Machine-learning estimates, not calculations

According to ML-predicted HSE06, a S atom occupying an O lattice site adjacent to an Al atom occupying a Hf lattice site (S(O)–Al(Hf)) in o-HfO₂ (Pca2₁, No. 29) (remark: shallow levels aren't counted) has an Ec − ε(+3/+1) of 4.05 eV.